Machine-learning estimates, not calculations

{"formula": "F-43m ScPdSb(110) on C2/m BaBiO3(010)", "xc": "surrogate r2SCAN+rVV10", "separation work [J m⁻²]": 2.6}